Learned estimates of DFT results for real and hypothetical materials (not first-principles results)

ML-r2SCAN+U predicts that MgNiP2O7 (space group #5) has a hole effective mass of 8.4 m0.
ML-r²SCAN predicts that a neutral Hf vacancy in HfTeO5 (space group P21/c) (Hf-rich) has an E_form of 16.21 eV.
ML-r2SCAN and r2SCAN+rVV10 gives CdZnSe2 (space group #156) a low-frequency dielectric constant of 9.8.
ML-r2SCAN with HSE06 band edges gives HfPt3/AlGaAs2(110) (remark: this method failed a lab check) a φBn of 0.87 eV.
ML-r2SCAN+rVV10 predicts that Ac3InO6 (space group #206) has a modulus of rigidity (G) of 36.3 GPa.
ML-r²SCAN predicts that LaY5Pd4 (space group P4/mmm) has an E_f of -0.68 eV/atom.
ML-r2SCAN with HSE06's shift predicts that a-Si26.8B4P2.7O66.4 (remark: a learned potential made the glass; this method failed a lab check) has an estimated optical band gap (Tauc) of 8.09 eV.
ML-r2SCAN+rVV10 with HSE06 band edges predicts that Cl_Te in Cu3VTe4 (space group #215) (remark: further charges may be stable) has an acceptor ionization energy (0/-) of 0.71 eV.
ML-r²SCAN predicts that the (001) facet of SrFeIn4 (space group #51) has a work function φ of 3.12 eV.
ML-r²SCAN gives the (001) facet of Ca5Pt6O12 (space group #13) (from the bulk band edges) an E_vac − E_VBM of 4.20 eV.
ML-r²SCAN predicts that GeTe3O8 (space group #206) (remark: without LO-TO splitting) has an ω_max(Γ) of 829 cm^-1.
ML-r2SCAN+rVV10 gives Pt(001) on top of NaTaO3(001) (remark: this method failed a lab check) a work of separation of 1.17 J m⁻².
ML-r²SCAN gives the (111) facet of TmRuGa3 (space group #12) a surface energy per unit area of 1.41 J m⁻².
ML-r²SCAN predicts that the (103) surface of CeSr2Ge2 (space group I4/mmm) has a DFT-r2SCAN H2O adsorption energy of -0.86 eV.
ML-r²SCAN gives Sr3BiNiNb3O13 (space group #1) a compression modulus of 127 GPa.
ML-RPBE predicts that the (110) facet of ZnAu7 (space group #225) has an adsorption energy of atomic hydrogen at the GGA-RPBE level of 0.26 eV.
ML-HSE06 predicts that Sr_In in InAl4Sb5 (space group #44) (remark: further charges may be stable) has an acceptor ionization energy (0/-) of 0.09 eV.
ML-r²SCAN predicts that MgRhAu2 (space group #123) has a plasma frequency of 5.16 eV.
ML-r²SCAN predicts that the (110) surface of HfSc2TaNi2Pt2 (space group F-43m) has a work function φ of 3.84 eV.
ML-r2SCAN+rVV10 predicts that ML PtTe2 contacted by Hf(0001) has an unrelaxed separation energy per unit area of 2.05 J m⁻².
ML-r2SCAN+rVV10 with HSE06 band edges predicts that V_Se in MoSeO (space group #160) (in the growth regime where the defect forms most readily) (remark: further charges may be stable) has a formation energy ΔEf with the Fermi level at the center of the bandgap of 1.60 eV.
ML-r²SCAN gives the (100) facet of Mg3B6C8 (space group #15) (from the bulk band edges) an E_vac − E_VBM of 3.01 eV.
ML-r²SCAN predicts that Zr2RuGe2 (space group Pn-3m) has an estimated E_gap of 0.00 eV.
ML-r²SCAN gives RhPb2/3C-SiC(001) an energy per unit interface area of 1.29 J m⁻².